ML-DFT (r2SCAN) predicts that a (111)-oriented surface of ScCuZn2 [#123] has a surface formation energy of 1.4 J m-2.